orthorhombic Mg2GeTiN4 in Pmn21, interstitial H atom (H_i) / an ML model of the study of a defect (r²SCAN, against HSE06's band edges) (remark: further charges may be stable) / defect formation energy E_f (E_F at midgap, most favorable chemical potentials): 1.1 eV
In0.5Al0.0625Ga0.4375As/In0.625Al0.375As0.5625P0.4375 on Si0.71875Ge0.28125(001) / ML-HSE06 + spin-orbit coupling (remark: this method failed a lab check) / VBO (first layer − the second layer): 0.4 eV
glassy Si0.75La0.25OxNy (N/(N+O) = 0.32) / ML-r2SCAN (remark: a learned potential made the glass) / static k value: 11
glassy B0.53Al0.47OxNy (N/(N+O) = 0.39) / ML-r2SCAN (remark: a learned potential made the glass) / static k value: 6.9